Estimated by a model fitted to DFT

Task: estimate the ML-predicted r²SCAN+rVV10 result for Pm-3m TmTl(110) on F-43m HfPdSn(110) (remark: this method failed a lab check: work of separation).
Answer: work of separation 2.55 J/m2

Task: estimate the ML-predicted r²SCAN+rVV10 result for a Ca3Ti2O7(100)/BaI2(100) stack.
Answer: work of separation 0.34 J/m2

Task: estimate the ML-predicted r²SCAN+rVV10 result for a Sr2NBr(10-14)/orthorhombic CsPbBr3(010) stack.
Answer: work of separation 0.86 J/m2

Task: estimate the ML-predicted r²SCAN+rVV10 result for a TiB2(10-11)/Hf2S(0001) stack.
Answer: work of separation 4.22 J/m2

Task: estimate the ML-predicted r²SCAN+rVV10 result for Im-3m Na(110) on Fm-3m ZrN(100).
Answer: work of separation 0.64 J/m2

Q: What does ML-predicted r²SCAN+rVV10 give for a monoclinic BiVO4(11-1)/Ho2O2Se(0001) stack?
A: The work of separation is 0.85 J/m2.

Task: estimate the ML-predicted r²SCAN+rVV10 result for a Ba3P4(110)/NbFeSb(100) stack.
Answer: work of separation 1.97 J/m2

Q: What does ML-predicted r²SCAN+rVV10 give for Fm-3m Th(111) on P42/mnm CoGa3(001)?
A: The work of separation is 3.14 J/m2.